Calculated results with some random noise added

| Crystal | Case | Functional | Remark | Result |
|---|---|---|---|---|
| baddeleyite-type HfO2 | defect pair of a substitutional silicon impurity at the hafnium site and fluorine in an interstitial position | approximate hybrid DFT (HSE06) | Si_Hf–F_i(+2) can rearrange into a lower defect; Si_Hf–F_i can rearrange into a lower defect; the host may rearrange around Si_Hf–F_i(+2); F_i(+1) can rearrange into a lower defect; F_i can rearrange into a lower defect | binding energy of the complex for Si_Hf• + F_i• -> (Si_Hf-F_i)•• (energy cost of separating the pair) -0.23 eV |
| c-Si | defect pair of aluminum on a lattice site and aluminum on a lattice site | approximate hybrid DFT (HSE06) | - | binding energy of the complex for Al_Si′ + Al_Si′ + h⁺ -> (Al_Si-Al_Si)′ (energy cost of separating the pair) 0.28 eV |
| baddeleyite (ZrO2) | defect pair of a substitutional magnesium impurity at the zirconium site and a substitutional silicon impurity at the zirconium site | approximate hybrid DFT (HSE06) | the host may rearrange around Mg_Zr–Si_Zr(0) | binding energy of the complex for neutral defects (energy cost of separating the pair) 0.67 eV |
| wurtzite GaN | defect pair of a substitutional tin impurity at the gallium site and hydrogen in an interstitial position | approximate hybrid DFT (HSE06) | - | binding energy of the complex for neutral defects (energy cost of separating the pair) 1.24 eV |
| sapphire (Al2O3) | defect pair of a substitutional calcium impurity at the aluminum site and a substitutional zirconium impurity at the aluminum site | approximate hybrid DFT (HSE06) | - | binding energy of the complex for Ca_Al× + Zr_Al• -> (Ca_Al-Zr_Al)• (energy cost of separating the pair) 0.53 eV |